ScAl3 on AlGaSb2(001) was studied in ML-r2SCAN, where its interfacial energy γ equals 0.79 J/m².
the AlGaAs2(100) (P-4m2) [zincblende (110)]/PdP2O6(010) (Pmna) interface was studied in ML-r2SCAN+rVV10 (remark: this method failed a lab check), where its work of separation equals 0.91 J/m².
Within ML-r2SCAN+rVV10, amorphous Hf77B18Ni5 oxide (remark: a learned potential made the glass) is found to have a Young's modulus E of 135 GPa.
amorphous Ge18.2Sn12.8Ga2.7O66.2 was studied in ML-r2SCAN+rVV10 (remark: a learned potential made the glass), where its ρ equals 5.09 g/cm³.